Approximate values from a learned model.

ML-HSE06 with spin–orbit coupling run on InGaAs (6.25% In)/InP heterostructure on InP(110) (remark: this method failed a lab check) finished: valence band offset (In0.0625Ga0.9375As relative to InP) = 0.6 eV
ML-HSE06 with spin–orbit coupling run on Ge/In0.0625Ga0.9375As0.9375P0.0625 heterostructure on GaAs(001) (remark: this method failed a lab check) finished: valence band offset (Ge relative to In0.0625Ga0.9375As0.9375P0.0625) = 0.6 eV
ML-HSE06 with spin–orbit coupling run on AlSb/GaAsSb (87.5% Sb) heterostructure on InP0.5Sb0.5(110) (remark: this method failed a lab check) finished: valence band offset (AlSb relative to GaAs0.125Sb0.875) = -0.5 eV
ML-HSE06 with spin–orbit coupling run on Al0.875Ga0.125As0.5625P0.4375/ZnS0.5Se0.3125Te0.1875 heterostructure on Si0.75Ge0.25(001) (remark: this method failed a lab check) finished: valence band offset (Al0.875Ga0.125As0.5625P0.4375 relative to ZnS0.5Se0.3125Te0.1875) = 0.1 eV
ML-HSE06 with spin–orbit coupling run on ZnO/In0.25Al0.5Ga0.25N heterostructure on In0.375Ga0.625N(0001) (remark: this method failed a lab check) finished: valence band offset (ZnO relative to In0.25Al0.5Ga0.25N) = 0.1 eV
ML-HSE06 with spin–orbit coupling run on ZnSe0.25Te0.75/InP on InP(001) (remark: this method failed a lab check) finished: valence band offset (ZnSe0.25Te0.75 relative to InP) = 0.4 eV
ML-HSE06 with spin–orbit coupling run on GaAsSb (62.5% Sb)/Ge heterostructure on Ge(001) (remark: this method failed a lab check) finished: valence band offset (GaAs0.375Sb0.625 relative to Ge) = 0.2 eV
ML-HSE06 with spin–orbit coupling run on InAsP (31.25% P)/InAlSb (37.5% In) heterostructure on InAs0.25P0.75(110) (remark: this method failed a lab check) finished: valence band offset (InAs0.6875P0.3125 relative to In0.375Al0.625Sb) = -0.8 eV
ML-HSE06 with spin–orbit coupling run on GaAsSb (81.25% Sb)/In0.6875Al0.1875Ga0.125As0.5P0.5 heterostructure on GaAs(001) (remark: this method failed a lab check) finished: valence band offset (GaAs0.1875Sb0.8125 relative to In0.6875Al0.1875Ga0.125As0.5P0.5) = 1.1 eV
ML-HSE06 with spin–orbit coupling run on Zn0.625Cd0.375S0.9375Te0.0625/MgS heterostructure on Zn0.875Cd0.125Se(001) (remark: this method failed a lab check) finished: valence band offset (Zn0.625Cd0.375S0.9375Te0.0625 relative to MgS) = 1.4 eV
ML-HSE06 with spin–orbit coupling run on GaAs/In0.125Al0.8125Ga0.0625Sb on InP(001) (remark: this method failed a lab check) finished: valence band offset (GaAs relative to In0.125Al0.8125Ga0.0625Sb) = -0.4 eV
ML-HSE06 with spin–orbit coupling run on In0.625Ga0.375As0.25P0.75/In0.4375Al0.5Ga0.0625As0.6875P0.3125 heterostructure on GaAs(001) (remark: this method failed a lab check) finished: valence band offset (In0.625Ga0.375As0.25P0.75 relative to In0.4375Al0.5Ga0.0625As0.6875P0.3125) = 0.1 eV
ML-HSE06 with spin–orbit coupling run on CdSeTe (81.25% Te)/Zn0.25Cd0.75Se0.875Te0.125 heterostructure on CdSe0.6875Te0.3125(001) (remark: this method failed a lab check) finished: valence band offset (CdSe0.1875Te0.8125 relative to Zn0.25Cd0.75Se0.875Te0.125) = 0.5 eV
ML-HSE06 with spin–orbit coupling run on Ge/HgZnS (31.25% Hg) heterostructure on GaAs(001) (remark: this method failed a lab check) finished: valence band offset (Ge relative to Hg0.3125Zn0.6875S) = 1.6 eV
ML-HSE06 with spin–orbit coupling run on In0.25Al0.75As0.3125Sb0.6875/In0.625Ga0.375As on AlAs0.75Sb0.25(001) (remark: this method failed a lab check) finished: valence band offset (In0.25Al0.75As0.3125Sb0.6875 relative to In0.625Ga0.375As) = 0.4 eV
ML-HSE06 with spin–orbit coupling run on Pd/SiGe (87.5% Ge) heterostructure on Si0.25Ge0.75(001) (remark: this method failed a lab check) finished: valence band offset (Pd relative to Si0.125Ge0.875) = -0.6 eV
ML-HSE06 with spin–orbit coupling run on In0.625Al0.25Ga0.125As/InAlAs (75% In) heterostructure on InP(001) (remark: this method failed a lab check) finished: valence band offset (In0.625Al0.25Ga0.125As relative to In0.75Al0.25As) = 0.0 eV
ML-HSE06 with spin–orbit coupling run on Al0.25Ga0.75P0.1875Sb0.8125/AlSb heterostructure on InAs(001) (remark: this method failed a lab check) finished: valence band offset (Al0.25Ga0.75P0.1875Sb0.8125 relative to AlSb) = 0.3 eV
ML-HSE06 with spin–orbit coupling run on In0.6875Al0.0625Ga0.25As/GaAsSb (43.75% Sb) heterostructure on GaAs(001) (remark: this method failed a lab check) finished: valence band offset (In0.6875Al0.0625Ga0.25As relative to GaAs0.5625Sb0.4375) = -0.4 eV
ML-HSE06 with spin–orbit coupling run on In0.1875Ga0.8125As0.25Sb0.75/GaP heterostructure on GaSb(001) (remark: this method failed a lab check) finished: valence band offset (In0.1875Ga0.8125As0.25Sb0.75 relative to GaP) = 0.3 eV
ML-HSE06 with spin–orbit coupling run on AlSb/In0.6875Al0.25Ga0.0625P0.375Sb0.625 heterostructure on InP0.5625Sb0.4375(001) (remark: this method failed a lab check) finished: valence band offset (AlSb relative to In0.6875Al0.25Ga0.0625P0.375Sb0.625) = -0.1 eV
ML-HSE06 with spin–orbit coupling run on AlAsSb (75% Sb)/Al0.125Ga0.875As0.4375P0.5625 heterostructure on Al0.4375Ga0.5625As(001) (remark: this method failed a lab check) finished: valence band offset (AlAs0.25Sb0.75 relative to Al0.125Ga0.875As0.4375P0.5625) = 0.7 eV
ML-HSE06 with spin–orbit coupling run on HgZnS (56.25% Hg)/Hg0.0625Zn0.9375Se0.9375Te0.0625 heterostructure on AlP(001) (remark: this method failed a lab check) finished: valence band offset (Hg0.5625Zn0.4375S relative to Hg0.0625Zn0.9375Se0.9375Te0.0625) = -0.5 eV
ML-HSE06 with spin–orbit coupling run on MgSe/ZnTe heterostructure on In0.375Al0.625As(001) (remark: this method failed a lab check) finished: valence band offset (MgSe relative to ZnTe) = -2.0 eV
ML-HSE06 with spin–orbit coupling run on Al0.5625Ga0.4375As0.9375Sb0.0625/InAlAs (87.5% In) heterostructure on InP(001) (remark: this method failed a lab check) finished: valence band offset (Al0.5625Ga0.4375As0.9375Sb0.0625 relative to In0.875Al0.125As) = -0.1 eV
ML-HSE06 with spin–orbit coupling run on AlPSb (93.75% Sb)/ZnCdTe (81.25% Zn) heterostructure on GaSb(001) (remark: this method failed a lab check) finished: valence band offset (AlP0.0625Sb0.9375 relative to Zn0.8125Cd0.1875Te) = 0.3 eV
ML-HSE06 with spin–orbit coupling run on In0.3125Al0.6875As0.6875P0.3125/InGaP (43.75% In) heterostructure on In0.5Ga0.5As(001) (remark: this method failed a lab check) finished: valence band offset (In0.3125Al0.6875As0.6875P0.3125 relative to In0.4375Ga0.5625P) = -0.1 eV
ML-HSE06 with spin–orbit coupling run on InAs/Al0.0625Ga0.9375As0.5625Sb0.4375 on InP(001) (remark: this method failed a lab check) finished: valence band offset (InAs relative to Al0.0625Ga0.9375As0.5625Sb0.4375) = -0.2 eV
ML-HSE06 with spin–orbit coupling run on InGaAs (81.25% In)/GaAsSb (12.5% Sb) heterostructure on GaAs(001) (remark: this method failed a lab check) finished: valence band offset (In0.8125Ga0.1875As relative to GaAs0.875Sb0.125) = 0.1 eV
ML-HSE06 with spin–orbit coupling run on AlP/In0.125Al0.75Ga0.125P heterostructure on GaAs(001) (remark: this method failed a lab check) finished: valence band offset (AlP relative to In0.125Al0.75Ga0.125P) = -0.1 eV
ML-HSE06 with spin–orbit coupling run on In0.25Al0.0625Ga0.6875As/GaAs heterostructure on GaAs(001) (remark: this method failed a lab check) finished: valence band offset (In0.25Al0.0625Ga0.6875As relative to GaAs) = 0.1 eV
ML-HSE06 with spin–orbit coupling run on AlAsSb (31.25% Sb)/Al0.1875Ga0.8125As0.875P0.125 heterostructure on InAs(001) (remark: this method failed a lab check) finished: valence band offset (AlAs0.6875Sb0.3125 relative to Al0.1875Ga0.8125As0.875P0.125) = -0.2 eV